A fitted model's guesses for real and hypothetical materials (not calculations).

## tetragonal KRu2Sb2 (I4/mmm), neutral vacant ruthenium site (VRu), Ru-rich
ML-r2SCAN+rVV10 results
defect formation energy: 0.25 eV

## tetragonal Ba8Zr2Zn5In6 (I4/mmm), neutral vacant indium site (VIn), In-rich
ML-DFT-r2SCAN results
defect formation energy: 1.64 eV

## CaMnF6 (C2/m), neutral Ca vacancy, Ca-rich
ML-r2SCAN+U results
defect formation energy: 15.25 eV

## CaZn3Ge6As6S25 (I-42m), neutral S vacancy, S-rich
ML-r2SCAN+rVV10 results
defect formation energy: 1.08 eV

## tetragonal Sc4AgGaSi4 (P4/m), neutral vacant scandium site (VSc), Sc-rich
ML-DFT-r2SCAN results
defect formation energy: 3.27 eV

## monoclinic Li2BaW2O8 (P21/c), neutral vacant lithium site (VLi), Li-rich
ML-DFT-r2SCAN results
defect formation energy: 5.90 eV

## orthorhombic AgFeO(SeO3) (P212121), neutral vacant silver site (VAg), Ag-rich
ML-DFT-r2SCAN results
defect formation energy: 0.95 eV

## monoclinic Sr3Pt3Ge (C2/m), neutral vacant germanium site (VGe), Ge-rich
ML-DFT-r2SCAN results
defect formation energy: 1.92 eV

## trigonal Mg2Mn2Ta2O9 (P-3c1), neutral vacant oxygen site (VO), O-rich
ML-DFT-r2SCAN results
defect formation energy: 6.14 eV

## orthorhombic ordered Hf0.5Ti0.5O2 (P212121), neutral vacant titanium site (VTi), Ti-rich
ML-DFT-r2SCAN results
defect formation energy: 14.56 eV

## Na3ScV2O8 (P-3m1), neutral O vacancy, O-rich
ML-DFT-r2SCAN results
defect formation energy: 5.21 eV

## triclinic K2GeSe3 (P-1), neutral vacant selenium site (VSe), Se-rich
ML-DFT-HSE06 results
defect formation energy: 1.39 eV